Estimated by a model fitted to DFT

{"compound": "4H-SiC", "system": "Sr on the Si site paired with a Si vacancy in charge state -4", "method": "ML-estimated HSE06", "activation energy for migration [eV]": 4.04}
{"compound": "alpha-Al2O3", "system": "Y occupying one Al site adjacent to substitutional Na on the Al site", "method": "ML-HSE06", "energy lowering upon pairing, Na_Al(+1) + Y_Al(0) → Na_Al–Y_Al(+1) [eV]": 0.49}
{"compound": "monoclinic ZrO2", "system": "nearest-neighbour pair of an extra Na atom between lattice sites and Zn substituting for Zr", "method": "surrogate HSE06", "remark": "shallow levels aren't counted", "energy of the +1/0 transition above the valence band top [eV]": 0.96}
{"compound": "zinc-blende ZnTe", "system": "complex of the tellurium vacancy and an O_i interstitial", "method": "ML-HSE06", "binding energy of the neutral pair [eV]": 1.12}
{"compound": "Ge-I", "system": "single C atom replacing Ge and N at an interstitial site side by side", "method": "surrogate HSE06", "binding energy of the 0 complex [eV]": 0.98}
{"compound": "hafnon, HfSiO4", "system": "Fe interstitial and La on the Si sublattice side by side", "method": "ML-predicted HSE06", "stabilization energy of the pair in La_Si(-1) + Fe_i(+1) → La_Si–Fe_i(0) [eV]": 0.85}
{"compound": "tetragonal SrTiO3", "system": "complex of an interstitial Cl atom and an extra Li atom between lattice sites at nearest-neighbour separation", "method": "ML-estimated HSE06", "binding energy (positive if they attract) (Fermi level at mid-gap) [eV]": 0.11}
{"compound": "rutile SnO2", "system": "As_O-K_Sn pair", "method": "ML-predicted HSE06", "remark": "shallow levels aren't counted", "thermodynamic charge transition level (0/-1) from the valence band [eV]": 2.47}
{"compound": "β-Si3N4", "system": "interstitial H next to interstitial Li", "method": "ML-estimated HSE06", "remark": "shallow levels aren't counted", "+2/0 level relative to the VBM [eV]": 2.33}
{"compound": "α-quartz SiO2", "space_group": "P3221", "system": "sodium replacing a silicon atom paired with a copper atom at an interstitial site", "method": "estimated HSE06", "remark": "shallow levels aren't counted", "thermodynamic 0/-1 level above the valence band [eV]": 2.73}
{"compound": "C", "system": "+2 state of mobile interstitial Hf, diamond-cubic", "method": "surrogate r2SCAN", "rate-limiting migration barrier [eV]": 2.46}
{"compound": "HfZrO4", "space_group": "Pc", "system": "W on the Hf site beside a Re_Zr substitution, an ordered alloy", "method": "estimated HSE06", "binding energy with pair and constituents neutral [eV]": 0.26}
{"compound": "GaP", "space_group": "F-43m", "system": "Se_P-V_P pair [+2], zinc-blende", "method": "ML-estimated r2SCAN", "migration barrier [eV]": 2.75}
{"compound": "Si2N2O", "space_group": "Cmc21", "system": "Ge on Si's site next to interstitial Mn", "method": "surrogate HSE06", "stabilization energy of the pair in Ge_Si(-2) + Mn_i(0) → Ge_Si–Mn_i(-2) [eV]": 0.77}
{"compound": "quartz-type GeO2", "system": "V_O-Mn_i pair", "method": "ML-HSE06", "remark": "shallow levels aren't counted", "transition level below conduction band (0/-1) [eV]": 0.31}
{"compound": "Si", "system": "interstitial Cd atoms carrying total charge +2, diamond-cubic", "method": "ML-estimated r2SCAN", "rate-limiting migration barrier [eV]": 0.48}